Estimated by a model fitted to DFT

| formula | case | functional | result |
|---|---|---|---|
| alpha-germanium | Sb–Ni defect pair (Sb_{Ge}–Niᵢ) | surrogate HSE06 | binding energy (positive if they attract) (Sb_Ge(+1) + Ni_i(0) → Sb_Ge–Ni_i(+1)) -0.07 eV |
| cubic diamond (carbon) | Ga–Mg defect pair (GaC–MgC) | ML-estimated HSE06 | binding energy (positive if they attract) (Ga_C(-1) + Mg_C(0) → Ga_C–Mg_C(-1)) 3.91 eV |